Calculated results with some random noise added

monoclinic HfO2 (P21/c), Y on Hf's site next to interstitial Li; approximate DFT-HSE06 (remark: some electrons of Y_Hf–Li_i(-2) may be the host's own; some electrons of Li_i(-1) may be the host's own); association energy (positive = bound) for Y_Hf^{1-} + Li_i^{1-} -> (Y_Hf-Li_i)^{2-}: 0.06 eV